# Properties predicted by machine learning for known or invented materials (not first-principles results)

| formula | space group | case | theory | remark | result |
|---|---|---|---|---|---|
| Hf₂Nd₂O₇/gallium nitride | - | - | ML-r2SCAN with hybrid band edges | a learned potential made the glass; this method failed a lab check; 4f levels left out | conduction band offset (Hf₂Nd₂O₇ minus GaN) 1.72 eV |
| Y₈P₄Te₃ | No. 166 | - | ML-r2SCAN+rVV10 | - | shear modulus of elasticity 47.7 GPa |
| intermetallic FePt₃(101̄3) surface | No. 194 | - | ML-DFT-r2SCAN | - | E_vac − E_F 5.14 eV |
| OsC₄O₄Cl₂(100) surface | No. 15 | - | ML-DFT-r2SCAN | - | hydrogen adsorption energy calculated with the r²SCAN functional 0.64 eV |
| Ca2In17 | R-3m | - | ML-DFT-r2SCAN | - | incompressibility 40.3 GPa |
| Mo₂OCl₈ | No. 12 | - | ML-DFT-HSE06 | - | estimated E_g 0.70 eV |
| intermetallic CaPd₃Cu₂(201̄) surface | No. 12 | - | ML-DFT-r2SCAN | - | E_vac − E_F 3.65 eV |
| Ta3B4 on GaN(000-1) | - | - | ML-DFT-r2SCAN | - | interface energy E_int 1.35 J/m² |
| zinc manganese selenide (ZnMnSe₂) | No. 122 | vacant Zn site | ML-r2SCAN+rVV10 with HSE06 band edges | further charges may be stable | transition level ε(0/1-) measured from the VBM 0.76 eV |
| amorphous Si54Al46 oxynitride with 35% N | - | - | ML-DFT-r2SCAN | a learned potential made the glass | formation energy -2.27 eV per atom |
| CoLa on amorphous ZrO2 | - | - | ML-DFT-r2SCAN | a learned potential made the glass; this method failed a lab check | EWF 3.55 eV |
| rubidium mercury arsenide (Rb₄HgAs₂) | No. 166 | - | ML-r2SCAN+rVV10 | - | estimated E_g 0.87 eV |
| cubic lead sulfide (110) on rhombohedral RbErS₂(101̄4), lattice match 2 | - | - | ML-r2SCAN+rVV10 | this method failed a lab check | ideal work of separation 0.56 J/m² |
| intermetallic Zr₂Re₃Al₂ | No. 139 | - | ML-DFT-r2SCAN | - | incompressibility 190 GPa |
| Tl4GaAl3Te8I4Br4 | P3m1 | - | ML-r2SCAN+rVV10 | - | incompressibility 15.8 GPa |
| Ba3NiP2 | Pnma | - | ML-r2SCAN and r2SCAN+rVV10 | - | ion-clamped dielectric constant 11.9 |
| In₀.₁₈₇₅Ga₀.₈₁₂₅As₀.₆₂₅Sb₀.₃₇₅/In₀.₆₈₇₅Al₀.₃₁₂₅As₀.₆₈₇₅P₀.₃₁₂₅, strained to InP (001) | - | - | ML-HSE06 + SOC | this method failed a lab check | valence band offset of In₀.₁₈₇₅Ga₀.₈₁₂₅As₀.₆₂₅Sb₀.₃₇₅ with respect to In₀.₆₈₇₅Al₀.₃₁₂₅As₀.₆₈₇₅P₀.₃₁₂₅ 0.63 eV |
| amorphous SiO₂/HfO₂ stack with an oxide layer whose cations are 75% tin and 25% indium | - | - | ML-DFT-r2SCAN | a learned potential made the glass; this method failed a lab check; the HfO2 is largely crystalline | Vth change -0.043 V |
| crystalline trititanium aluminide gate on alumina, interfacial oxygen 2 nm⁻² | - | - | ML-DFT-r2SCAN | a learned potential made the glass; this method failed a lab check | EWF 3.73 eV |
| BaZr0.5Ti0.5O3/YInO3 on PbSnO3(001) | - | - | an ML model of a dielectric-dependent hybrid + SOC | this method failed a lab check | valence band offset of BaZr₀.₅Ti₀.₅O₃ with respect to YInO₃ -0.14 eV |
| Sr(001) on HfSiO4(100) (zircon structure) | - | - | ML-r2SCAN+rVV10 | this method failed a lab check | ideal work of separation 0.91 J/m² |
| interface between NiGa and aluminum antimonide (110) | - | - | ML-DFT-r2SCAN | - | interface energy E_int 0.75 J/m² |
| P9H10Sr4O3 | P-1 | - | ML-r2SCAN+rVV10 | - | effective mass of electrons 2.40 m_e |
| β-Al₁.₂₅In₀.₂₅Ga₀.₅O₃/β-(AlₓGa₁₋ₓ)₂O₃ (x = 0.75), strained to β-Ga₂O₃ (001) | - | - | an ML model of a dielectric-dependent hybrid + SOC | this method failed a lab check | valence band offset of β-Al₁.₂₅In₀.₂₅Ga₀.₅O₃ with respect to β-Al₁.₅Ga₀.₅O₃ 0.07 eV |
| gadolinium zinc aluminum oxide (GdZnAl₁₁O₁₉) | No. 186 | - | ML-DFT-r2SCAN | - | formation enthalpy -3.25 eV per atom |
| AuPO₄ | No. 15 | - | ML-DFT-r2SCAN | without LO-TO splitting | ω_max(Γ) 1080 cm⁻¹ |
| Zn4Zr3Ge3O16 | P-1 | - | ML-DFT-r2SCAN | - | clamped-ion permittivity ε_∞ computed with the r2SCAN functional 3.95 |
| monolayer HfS2 on Bi(01-12) | - | - | ML-r2SCAN+rVV10 with HSE06 band edges | this method failed a lab check | barrier height Φ_Bn 0.26 eV |
| intermetallic Nb₅Ni₄ | No. 193 | - | ML-DFT-r2SCAN | - | estimated E_g 0.00 eV |
| amorphous Si65Ti22Al13 oxide | - | - | ML-r2SCAN+rVV10 | a learned potential made the glass | Young modulus 69 GPa |
| trigonal CaMg₂Bi₂(0001) on orthorhombic indium vanadate (010) | - | - | ML-r2SCAN+rVV10 | this method failed a lab check | ideal work of separation 1.43 J/m² |
| amorphous Co69Hf17Ge14 | - | - | ML-DFT-r2SCAN | a learned potential made the glass | formation energy -0.09 eV per atom |